Surrogate-model predictions

We ran estimated r2SCAN+rVV10 on Fm-3m RbBr(110) on R-3m NaHF2(01-12) and found that its work of separation per unit area is 0.27 J/m^2.
We ran estimated r2SCAN+rVV10 on TiGe2 (010) [Fddd] on top of Mo (110) [Im-3m] and found that its work of separation per unit area is 3.77 J/m^2.
When P63/mmc AlTi4N3(0001) on P-3m1 HfS2(0001) is calculated with estimated r2SCAN+rVV10 (remark: this method failed a lab check: work of separation), the work of separation per unit area is 2.38 J/m^2.
When Fm-3m Pt(110) on P-6m2 TaN(10-10) is calculated with estimated r2SCAN+rVV10, the work of separation per unit area is 3.01 J/m^2.
We ran estimated r2SCAN+rVV10 on Mg (0001) bonded to CoSi (001) (remark: this method has passed no lab check, and failed one on pairs that react) and found that its interface separation energy is 2.24 J/m^2.
When Pnnm Pd2B(010) on P3m1 CuScS2(11-20) is calculated with estimated r2SCAN+rVV10 (remark: this method failed a lab check: work of separation), the work of separation per unit area is 1.4 J/m^2.
When BaMgF4 (010) [Cmc21] on top of HfO2 (110) [Pca21] is calculated with estimated r2SCAN+rVV10, the work of separation per unit area is 1.22 J/m^2.
We ran estimated r2SCAN+rVV10 on Fm-3m Yb(111) on P-6m2 TaN(10-10) and found that its work of separation per unit area is 2.39 J/m^2.